Estimates, from a fitted model

For each compound: ML-estimated linear thermal expansion coefficient [10⁻⁶/K]; ML-estimated isotropic shear modulus [gigapascals]; ML-estimated Debye temperature [K]; ML-estimated heat of formation [eV per atom]
Na7O: 53.6 3.9 200 -0.46
SnSeO$_4$: 18.0 19 260 -1.37
IrBeCl$_6$: 25.6 7.8 170 -0.95
InTi$_2$S: 11.9 55 350 -0.93
vanadium(V) bromide: 33.1 5.5 120 -0.72
Fe$_2$N$_{0.6129}$O$_{0.1081}$C$_{0.159}$: 16.5 72 430 -0.13
Rh2BS: 9.6 62 340 -0.48
CPt: 9.4 80 320 0.29
Bi$_5$K$_3$Cs$_6$F$_{24}$: 28.2 13 190 -2.68
Ge3C3N8: 10.7 26 380 0.07
Y3BiO6: 11.2 56 390 -3.19
MoSi$_{1.917}$Ge$_{0.15}$: 8.3 180 730 -0.44
EuZn2P1.92As0.08: 11.4 44 320 -0.88
IrSiO4: 4.7 100 520 -1.88
Nb$_{0.7}$Mo$_{0.3}$: 6.9 55 320 -0.08
K$_3$H$_5$Ni: 28.8 11 290 -0.27
Pd$_3$H$_4$: 15.7 36 310 -0.05
Co$_8$GeC$_7$: 9.7 110 570 0.09
Zr$_2$TeS: 10.2 55 300 -1.38
Pt$_3$Al$_4$S$_{12}$: 10.2 38 320 -0.88
Li$_3$Si$_8$B$_3$O$_{22}$: 9.9 58 680 -2.99
V5GeB2: 8.6 160 680 -0.65
Cd$_{0.85}$Zn$_{0.15}$O: 13.9 49 350 -1.39
Mo$_2$SmKPr$_4$O$_{14}$: 9.5 49 370 -3.10